the Sr₀.₅Pb₀.₅Ti₀.₂₅Ge₀.₇₅O₃/CaHf₀.₇₅Ge₀.₂₅O₃ heterojunction on a (001) NaTa₀.₂₅Sb₀.₇₅O₃ substrate was studied in an ML model of a dielectric-dependent hybrid+SOC (remark: this method failed a lab check), where its conduction band lineup (second layer measured from the first layer) equals 2.40 eV.
Within ML-r2SCAN+rVV10, a-W₂₆B₆₅N₉ (mass density 2.304 g cm⁻³) (remark: a learned potential made the glass) is found to have a tensile modulus of 300 GPa.
KNbO3/PbTiO3 on CaZrO3(001) was studied in an ML model of a dielectric-dependent hybrid+SOC (remark: this method failed a lab check), where its conduction band lineup (second layer measured from the first layer) equals 0.42 eV.
Within ML-DFT-r2SCAN, LiScZrS4 (Imma) is found to have an ε_inf of 6.39.
hexagonal MgTi₂InAg₂ (P6₃/mmc) was studied in ML-DFT-r2SCAN, where its estimated E_gap equals 0.00 eV.
A (20-1) slab of monoclinic Sr₂Ga₁₆GeBiAs₁₇ (C2/c) (from the bulk band edges) was studied in ML-r2SCAN+rVV10, where its VBM depth below vacuum equals 4.44 eV.
monoclinic Ba₂ZrSe₄ (P2₁/m) was studied in ML-r2SCAN+rVV10, where its hole effective mass mh* equals 1.10 m₀.
monoclinic NaCuZnGa₃ (C2) was studied in ML-DFT-r2SCAN, where its E_f equals -0.10 eV/atom.